Approximate values from a learned model for real and hypothetical materials

ML-r²SCAN run on hexagonal ScIr3Cu2 in P6/mmm, #191 finished: atomisation energy per atom including spin-orbit effects = 5.45 eV/atom
ML-r²SCAN run on hexagonal Ni4PtSb3 in P-6m2, #187 finished: elastic modulus = 127 GPa
ML-HSE run on monoclinic Ba3Cd3SbCl9 in Pc, #7 finished: clamped-ion polarisability = 54.0 Å³ per formula unit
ML-r²SCAN run on Ca2ScHfP4 in R3 finished: v_t = 3.26 km/s
ML-r²SCAN run on Cu2CaAlS4 in I-42m finished: magnetization = 0.031 T
ML-r²SCAN run on orthorhombic ZrAlFeCu in Pmn2_1, #31 finished: C11 = 185 GPa
ML-r²SCAN run on glassy B23Co57Fe20 (remark: a learned potential made the glass) finished: ⟨CN⟩ = 12.2
ML-r2SCAN+rVV10 run on LaS (100) on a TiAlN2 (001) [rock salt (100)] substrate, fit 2 finished: contact potential difference (CPD) = 0.38 eV
ML-r²SCAN run on orthorhombic Zr2Pt2GaSn in I2_12_12_1, #24 finished: maximum TSM electromechanical coupling k² = 0.2 %
ML-r²SCAN run on orthorhombic Sc6Pt5Ag in Immm, #71 finished: formation energy per atom including spin-orbit coupling = -1.12 eV/atom
ML-r²SCAN run on Cd8ZnAl2 in Immm finished: K/G = 4.45
ML-r²SCAN run on trigonal Y4Mn2In10GaPd4 in P3m1, #156 finished: unscreened intraband plasma energy = 3.18 eV